Machine-learning estimates, not calculations

With surrogate r²SCAN+rVV10, we obtain for tetragonal SnO (001) with a tetragonal Zr3Si (110) overlayer (remark: this method failed a lab check: work of separation) a separation work of 2.14 J/m^2.
Calculations on Pm-3m ScAl3(100) on Fm-3m LiH(100) with surrogate r²SCAN+rVV10 (remark: this method failed a lab check: work of separation) yield a separation work of 0.61 J/m^2.
With surrogate r²SCAN+rVV10, we obtain for monoclinic BaBiO3 (111) with a cubic Fe3Al (111) overlayer (remark: this method failed a lab check: work of separation) a separation work of 2.96 J/m^2.
Calculations on cubic ErAs (100) with a cubic LaBi (100) overlayer with surrogate r²SCAN+rVV10 yield a separation work of 0.86 J/m^2.
With surrogate r²SCAN+rVV10, we obtain for Ce(001) on NbB(111) (CrB structure) (remark: this method has passed no lab check, and failed one on pairs that react) an ideal work of separation (W_sep) of 3.17 J/m^2.
Calculations on Pnma Co2Si(100) on P63/mmc Ho(10-10) with surrogate r²SCAN+rVV10 yield a separation work of 4.29 J/m^2.
With surrogate r²SCAN+rVV10, we obtain for orthorhombic ZrPtGe (100) with a rhombohedral Bi (0001) overlayer a separation work of 2.12 J/m^2.
With surrogate r²SCAN+rVV10, we obtain for Ti(0001) on NbB(111) (CrB structure) (remark: this method has passed no lab check, and failed one on pairs that react) an ideal work of separation (W_sep) of 4.93 J/m^2.